formula & symmetry & case & theory & remark & result \\
\hline
WTi on amorphous Al2O3 & - & - & ML-r2SCAN & a learned potential made the glass & work per unit area to separate the interface without relaxation 3.48 J m-2 \\
a-Si0.69Y0.19Ta0.12O1.36N0.41 & - & - & ML-r2SCAN & a learned potential made the glass & formation energy -2.59 eV/atom \\
Os3Zr & No. 194 & (10-10) face & ML-r2SCAN & - & work function φ 4.24 eV \\
film of rock-salt NbN(100) on cubic NaCl(100), lattice match 3 & - & - & ML-r2SCAN+rVV10 & this method failed a lab check & interface separation energy 0.45 J m-2 \\
Tl2TeO4 & No. 135 & (110) face & ML-r2SCAN & - & IP 5.35 eV \\
SnFeSr & No. 194 & - & ML-r2SCAN & - & estimated bandgap energy 0.00 eV \\
LiCuHgSiSe4 & I-4 & Li on Hg's site, in the growth that favours it most & ML-r2SCAN with HSE06 band edges & further charges may be stable & formation energy ΔE_f with the Fermi level at the center of the bandgap 0.20 eV \\
Ga0.4375In0.5625As–In0.1875Al0.5625Ga0.25As0.4375Sb0.5625 heterointerface grown on InP(001) & - & - & ML-HSE06+SOC & this method failed a lab check & CBO (In0.1875Al0.5625Ga0.25As0.4375Sb0.5625 relative to In0.5625Ga0.4375As) 1.00 eV \\
CsCO2N6 & No. 14 & - & ML-r2SCAN0 & without LO-TO splitting & maximum zone-center phonon frequency (no LO-TO splitting) 1886 cm^-1 \\
β-Al0.75In0.5Ga0.75O3–β-Al1.25In0.5Ga0.25O3 heterointerface grown on β-Ga2O3(001) & - & - & an ML model of a dielectric-dependent hybrid+SOC & this method failed a lab check & CBO (β-Al1.25In0.5Ga0.25O3 relative to β-Al0.75In0.5Ga0.75O3) 0.40 eV \\
two-layer La2GeI2 slab & - & - & ML-r2SCAN+rVV10 & this method failed a lab check & separation work 0.197 J m-2 \\
W2BiLiO8 & No. 12 & - & ML-HSE06 & - & high-frequency dielectric constant 4.59 \\